All results below come from a machine-learned surrogate that estimates what the named method would give; none is a calculation or measurement. Some random noise has been added.

With exchange and correlation described by ML-estimated r²SCAN, the relaxed work of separation (impurity left on the energetically preferred surface) for gallium(010) on tungsten disilicide (101) with 6.2 oxygen atoms per square nanometre between them (remark: not checked against measurements) is about 1.33 J/m^2.
For the Sc_i defect located at the silicon(100)/hafnium dihydride boundary (remark: an idealized interface), the bulk-to-interface transfer energy (dopant energy at the best interface site minus that in the semiconductor) expected from ML-estimated r²SCAN is -2.0 eV.
Here the segregation energy (dopant energy at the best interface site minus that inside the semiconductor) for one tellurium atom in place of a host Ge atom where titanium meets germanium(100) (remark: an idealized interface) is given by ML-estimated r²SCAN as -2.7 eV.
If ML-estimated r2SCAN+rVV10 is used for a film of molybdenum(110) on β-gallia-structured gallium oxide (100) with 8.5 carbon atoms per square nanometre at the interface (remark: this method failed a lab check: a work of adhesion's change between two substrates), the resulting relaxed work of separation is 0.9 J/m^2.
In ML-estimated HSE, the pair binding energy (neutral defects, positive means attraction) associated with a vacancy of O next to C on Ti's site in tetragonal SrTiO3 (I4/mcm) is 1.3 eV.
For the binding energy for neutral defects (positive means attraction) of the complex formed by carbon at the calcium position and ruthenium at the calcium position in cubic calcium fluoride, ML-estimated HSE yields about 1.0 eV.
With ML-estimated r²SCAN, the film-substrate work of separation (including relaxation, with the impurity remaining on the surface where it is more stable) for the antimony(0001)-on-nickel germanide (011) interface carrying 11.9 atoms of magnesium per square nanometre (remark: not checked against measurements) is about 1.15 J/m^2.
